A fitted model's guesses for materials that may not exist.

Task: estimate the ML model of the study of adsorption in HSE06 (starting from r2SCAN's structures) result for a Mg₂Rh₃Ga(0001) slab (P3̄m1, No. 164).
Answer: HSE06 adsorption energy of CO -2.34 eV

Task: estimate the ML model of the study of adsorption in HSE06 (starting from r2SCAN's structures) result for the (001) surface of LaSb9As (P4/nmm).
Answer: HSE06-calculated hydrogen adsorption energy ΔE_H 0.30 eV

Task: estimate the ML-RPBE result for the (100) surface of Ti6Cu10S17 (C2/m).
Answer: carbon adsorption energy calculated with the RPBE functional 4.11 eV

Task: estimate the ML-r2SCAN meta-GGA result for a NbZnNi(2 1 0) slab (Pnma, No. 62).
Answer: *CO adsorption energy ΔE from r2SCAN -2.05 eV

Q: What does ML-RPBE give for a Sr₂CaB₆Pt₆(1 2 0) slab (Amm2, No. 38)?
A: The nitrogen adsorption energy calculated with the RPBE functional is -0.77 eV.

Q: What does an ML model of the study of adsorption in HSE06+D4 (starting from r2SCAN's structures) give for a NaLa₂FeO₆(0001) slab (R3̄, No. 148)?
A: The adsorption energy of hydrogen from HSE06 with the D4 dispersion correction is -2.04 eV.

Task: estimate the ML model of the study of adsorption in HSE06 (starting from r2SCAN's structures) result for a Sc₁₂V₈C₁₉(0001) slab (R3̄m, No. 166).
Answer: HSE06-calculated sulfur adsorption energy ΔE_S -2.48 eV

Task: estimate the ML-RPBE result for a Tb₄IrIn(2 1 0) slab (F4̄3m, No. 216).
Answer: adsorption energy of CO calculated with the RPBE functional -2.14 eV